compound  symmetry  method  imaginary dielectric function ε_2 (interband only) at 5 eV
Y4S4Se  C2/m  ML-r²SCAN+rVV10  5.36
Sn₄Mn₄Ce₃  Immm, no. 71  ML-DFT (r2SCAN)  9.0
Ga₅Cu₂Y  Immm, no. 71  ML-DFT (r2SCAN)  6.36
Zr2CaGa3  Fmmm  ML-DFT (r2SCAN)  9.7